A fitted model's guesses for real and hypothetical materials:

Within ML-HSE06, Y on the Ba site in Ba₂MgAs₂ in Cmc2₁ (remark: further charges may be stable) is found to have a charge-state transition level (+/0) referenced to the VBM of 1.48 eV. F on the O site in C₁₀H₁₀O₂S₂ in P2₁ was studied in ML-HSE06 (remark: further charges may be stable), where its charge-state transition level (+/0) referenced to the VBM equals 1.16 eV. Sn on the Ga site in silver gallium sulfide (AgGaS₂) in I4̄2d was studied in ML-DD-RSH-CAM (remark: further charges may be stable), where its charge-state transition level (+/0) referenced to the VBM equals 2.33 eV. Within ML-r²SCAN with HSE06 band edges, a H interstitial in nickel diselenite (NiSe₂O₅) in Pbcn (remark: further charges may be stable) is found to have a charge-state transition level (+/0) referenced to the VBM of 2.39 eV. Within ML-r²SCAN with HSE06 band edges, Se on P's site in Hf2OP2 in P1 (remark: further charges may be stable) is found to have a charge-state transition level (+/0) referenced to the VBM of 1.13 eV. Interstitial H in Ag3NbS4 in P-43m was studied in ML-HSE06 (remark: further charges may be stable), where its charge-state transition level (+/0) referenced to the VBM equals 1.26 eV. Within ML-HSE06, F on the O site in Sr₃Ti₂O₇ in I4/mmm (remark: further charges may be stable) is found to have a charge-state transition level (+/0) referenced to the VBM of 3.45 eV. Within ML-DD-RSH-CAM, As on the Si site in orthorhombic antiperovskite Ca₃SiO in Pnma (remark: further charges may be stable) is found to have a charge-state transition level (+/0) referenced to the VBM of 0.61 eV. W on the Ta site in tantalum pentoxide (Ta₂O₅) in C2/c was studied in ML-HSE06 (remark: further charges may be stable), where its charge-state transition level (+/0) referenced to the VBM equals 3.56 eV. Within ML-r²SCAN with HSE06 band edges, Cl on O's site in AgGaO2 in R-3m (remark: further charges may be stable) is found to have a charge-state transition level (+/0) referenced to the VBM of 2.01 eV. A Ca vacancy in CaLa₂GeO₆ in P2₁/c was studied in ML-DD-RSH-CAM (remark: further charges may be stable), where its charge-state transition level (+/0) referenced to the VBM equals 1.81 eV. An O interstitial in triclinic cerium pentaphosphate was studied in ML-r²SCAN with HSE06 band edges (remark: further charges may be stable), where its charge-state transition level (+/0) referenced to the VBM equals 1.18 eV. S on O's site in LiNbO3 in R3c was studied in ML-HSE06 (remark: further charges may be stable), where its charge-state transition level (+/0) referenced to the VBM equals 2.20 eV. Within ML-HSE06, Ni on the vanadium site in silver metavanadate (AgVO₃) in Cm (remark: further charges may be stable) is found to have a charge-state transition level (+/0) referenced to the VBM of 0.34 eV. Within ML-r²SCAN with HSE06 band edges, Cl on the O site in yttrium tantalate (YTaO₄) in P2/c (remark: further charges may be stable) is found to have a charge-state transition level (+/0) referenced to the VBM of 4.64 eV. Nd on the Zn site in CdZnSe₂ in P4̄m2 was studied in ML-HSE06 (remark: further charges may be stable; 4f levels left out), where its charge-state transition level (+/0) referenced to the VBM equals 1.85 eV.